C15H15NO3S (P-1) / ML-r2SCAN+rVV10 / hole mass 10.3 m_e
Sc2W3O12 (Pbcn), interstitial W / ML-r2SCAN with HSE06 band edges (remark: further charges may be stable) / transition level above valence band (0/-1) 4.90 eV
InBi on β-Ga2O3(-201) / ML-r2SCAN with HSE06 band edges (remark: this method failed a lab check) / electron barrier 0.61 eV
amorphous Mg76Ni17Zn7 oxide / ML-r2SCAN+rVV10 (remark: a learned potential made the glass) / formation energy -2.53 eV/atom